Estimated by a model fitted to DFT

ML-HSE06 predicts that one H atom in an interstitial position next to an extra Fe atom between lattice sites in baddeleyite-type HfO2 (remark: shallow levels aren't counted) has a charge transition level (+2/+1) below the conduction band minimum of 2.55 eV.
ML-predicted HSE06 gives N at an interstitial site in the first coordination shell of substitutional Pt on the Ge site in SiGe, ordered as zinc blende (the real alloy is random) (remark: shallow levels aren't counted) a transition level below conduction band (+1/0) of 1.03 eV.
surrogate HSE06 predicts that the Fe-on-In substitution and a single Ga atom replacing Zn on neighbouring sites in InGaZnO4 in P2/m (an ordered alloy) (remark: shallow levels aren't counted) has a transition level below conduction band (+2/+1) of 2.97 eV.
estimated HSE06 predicts that C on Sc's site next to Mo on Sc's site in cubic Sc2O3 in Ia-3 (remark: shallow levels aren't counted) has a -2/-3 level below the conduction band minimum of 0.82 eV.